Estimated by a model fitted to DFT

Crystal & Functional & Remark & Result \\
\hline
film of TiSi$_{2}$(001) (Cmcm) on CdGeAs$_{2}$(110) (I$\bar{4}$2d) & estimated r2SCAN+rVV10 & this method failed a lab check: work of separation & separation work 1.41 J/m^2 \\
film of Mo$_{2}$GaC(0001) (P6$_{3}$/mmc) on ZrB$_{12}$(100) (Fm$\bar{3}$m) & estimated r2SCAN+rVV10 & - & separation work 4.9 J/m^2 \\
film of TaS$_{2}$(0001) (P6$_{3}$/mmc) on Pt$_{2}$Si$_{3}$(0001) (P6$_{3}$/mmc) & estimated r2SCAN+rVV10 & - & separation work 1.38 J/m^2 \\
F-43m Li2AgSb(110) on P-4m2 CdZnTe2(100) [zincblende (110)] & estimated r2SCAN+rVV10 & - & separation work 0.96 J/m^2 \\
Fm-3m TaC(100) on P63/mmc WS2(0001) & estimated r2SCAN+rVV10 & this method failed a lab check: work of separation & separation work 0.61 J/m^2 \\
film of SrTiN$_{2}$(001) (P4/nmm) on ZrGeTe$_{4}$(010) (Cmc2$_{1}$) & estimated r2SCAN+rVV10 & - & separation work 0.46 J/m^2 \\
P6/mmm NbB2(0001) on P63/mmc LaSeF(10-10) & estimated r2SCAN+rVV10 & this method failed a lab check: work of separation & separation work 0.83 J/m^2 \\
film of MoGe$_{2}$(001) (Pnma) on TiH$_{2}$(101) (I4/mmm) & estimated r2SCAN+rVV10 & - & separation work 2.46 J/m^2 \\
P4/nmm InBi(001) on R-3 BaSnF6(01-12) & estimated r2SCAN+rVV10 & this method failed a lab check: work of separation & separation work 0.35 J/m^2 \\
film of ZrAl$_{3}$(001) (I4/mmm) on ZnSe$_{2}$(100) (Pa$\bar{3}$) & estimated r2SCAN+rVV10 & this method failed a lab check: work of separation & separation work 2.02 J/m^2 \\
Im-3m Fe(110) on F-43m GaAs(111)B & estimated r2SCAN+rVV10 & this method failed a lab check: work of separation & separation work 2.62 J/m^2 \\
film of Cu$_{3}$Sn(100) (Pmmn) on Rb$_{2}$Se(111) (Fm$\bar{3}$m) & estimated r2SCAN+rVV10 & this method failed a lab check: work of separation & separation work 0.41 J/m^2 \\
film of PbF$_{2}$(111) (Fm$\bar{3}$m) on InSe(0001) (R3m) & estimated r2SCAN+rVV10 & - & separation work 0.33 J/m^2 \\
P63mc CdSe(11-20) on Ibam Ba2ZnSb2(010) & estimated r2SCAN+rVV10 & - & separation work 0.8 J/m^2 \\
film of Rh(110) (Fm$\bar{3}$m) on Ni$_{3}$P(100) (I$\bar{4}$) & estimated r2SCAN+rVV10 & - & separation work 4.41 J/m^2 \\
film of Hf(0001) (P6$_{3}$/mmc) on VH$_{2}$(110) (Fm$\bar{3}$m) & estimated r2SCAN+rVV10 & - & separation work 3.5 J/m^2 \\
film of WTe$_{2}$(001) (Pmn2$_{1}$) on TiS$_{3}$(10$\bar{1}$) (P2$_{1}$/m) & estimated r2SCAN+rVV10 & this method failed a lab check: work of separation & separation work 0.31 J/m^2 \\
film of NbAs$_{2}$(20$\bar{1}$) (C2/m) on Zr$_{3}$Te(110) (I$\bar{4}$) & estimated r2SCAN+rVV10 & - & separation work 3.46 J/m^2 \\
Sc(0001)–zircon-type YPO$_{4}$(100) interface & estimated r2SCAN+rVV10 & this method failed a lab check: a work of adhesion's change between two substrates & ideal work of separation (W$_{sep}$) 1.46 J/m^2 \\
film of Hf(10$\bar{1}$0) (P6$_{3}$/mmc) on PdHg(101) (P4/mmm) & estimated r2SCAN+rVV10 & - & separation work 3.59 J/m^2 \\
Pb(001)–SrO-ended cubic perovskite-type SrTiO$_{3}$(001) interface & estimated r2SCAN+rVV10 & this method failed a lab check: a work of adhesion's change between two substrates & ideal work of separation (W$_{sep}$) 0.4 J/m^2 \\
film of Pt(110) (Fm$\bar{3}$m) on Nb$_{3}$Sn(100) (Pm$\bar{3}$n) & estimated r2SCAN+rVV10 & - & separation work 5.96 J/m^2 \\
film of TiS$_{3}$(001) (P2$_{1}$/m) on SrF$_{2}$(110) (Fm$\bar{3}$m) & estimated r2SCAN+rVV10 & - & separation work 0.27 J/m^2 \\
film of CaSnO$_{3}$(100) (Pnma) on CaF$_{2}$(110) (Fm$\bar{3}$m) & estimated r2SCAN+rVV10 & - & separation work 1.22 J/m^2 \\
film of NdPt$_{2}$(100) (Fd$\bar{3}$m) on HfC(100) (Fm$\bar{3}$m) & estimated r2SCAN+rVV10 & - & separation work 2.48 J/m^2 \\
film of PbZrO$_{3}$(001) (Pbam) on Si(100) (Fd$\bar{3}$m) & estimated r2SCAN+rVV10 & - & separation work 1.26 J/m^2 \\
film of TaSe$_{3}$(001) (P2$_{1}$/m) on YPt$_{3}$(110) (Pm$\bar{3}$m) & estimated r2SCAN+rVV10 & - & separation work 2.08 J/m^2 \\
film of SrSn(111) (Cmcm) on TaB(010) (Cmcm) & estimated r2SCAN+rVV10 & - & separation work 3.1 J/m^2 \\
film of ScS(100) (Fm$\bar{3}$m) on ZrGeTe$_{4}$(010) (Cmc2$_{1}$) & estimated r2SCAN+rVV10 & this method failed a lab check: work of separation & separation work 0.55 J/m^2 \\
film of W$_{5}$Si$_{3}$(110) (I4/mcm) on TiTe$_{2}$(0001) (P$\bar{3}$m1) & estimated r2SCAN+rVV10 & - & separation work 1.34 J/m^2 \\
film of Sb$_{2}$Te(0001) (P$\bar{3}$m1) on CaCN$_{2}$(01$\bar{1}$2) (R$\bar{3}$m) & estimated r2SCAN+rVV10 & this method failed a lab check: work of separation & separation work 0.29 J/m^2 \\
film of Nb$_{2}$C(201) (Pnma) on Tm(0001) (P6$_{3}$/mmc) & estimated r2SCAN+rVV10 & - & separation work 3.7 J/m^2 \\